# Approximate values from a learned model

[ML-r2SCAN+rVV10] trigonal ZrSi2S6 [P-3m1]: hole mass = 0.98 m_0